Estimates for ideal, clean interfaces

Compound; Theory; Work of separation [J/m²]
Ag(110)/SrNbO3(100) stack; ML-estimated r²SCAN+rVV10; 1.57
tetragonal GeO2(100)/PbSe(100) stack; ML-estimated r²SCAN+rVV10; 0.43